Estimated by a model fitted to DFT

[ML-predicted r²SCAN+rVV10] OsP2 (101) (Pnnm) on Ba2CaWO6 (110) (I4/m): work of separation = 1.6 J/m²
[ML-predicted r²SCAN+rVV10] CuAu (101) (P4/mmm) on MoO2 (010) (P21/c): work of separation = 0.9 J/m²
[ML-predicted r²SCAN+rVV10] InAs (110) (F-43m) on Bi2Sn2O7 (110) (Fd-3m): work of separation = 0.6 J/m²
[ML-predicted r²SCAN+rVV10] NdZn (100) (Pm-3m) on SrSn (001) (Cmcm): work of separation = 1.5 J/m²
[ML-predicted r²SCAN+rVV10] PdGe (111) (Pnma) on LaPb3 (110) (Pm-3m): work of separation = 2 J/m²
[ML-predicted r²SCAN+rVV10] LaGa2 (0001) (P6/mmm) on XeF3 (10-1) (P21/c) (remark: this method failed a lab check: work of separation): work of separation = 10.4 J/m²
[ML-predicted r²SCAN+rVV10] Ibam Na3AgO2(001) on I4/mmm BaO2(001): work of separation = 0.6 J/m²
[ML-predicted r²SCAN+rVV10] ZrAl3 (001) (I4/mmm) on ThTe (110) (Pm-3m): work of separation = 1.8 J/m²
[ML-predicted r²SCAN+rVV10] YRh2 (110) (Fd-3m) on ScAs (100) (Fm-3m): work of separation = 2.4 J/m²
[ML-predicted r²SCAN+rVV10] Sn (100) (I41/amd) on ScAl3 (111) (Pm-3m): work of separation = 1.6 J/m²
[ML-predicted r²SCAN+rVV10] Pm-3m ZrRh3(111) on I4/mcm CuAl2(101): work of separation = 4.1 J/m²
[ML-predicted r²SCAN+rVV10] AuSn4 (110) (Ccce) on KHoS2 (0001) (R-3m) (remark: this method failed a lab check: work of separation): work of separation = 0.6 J/m²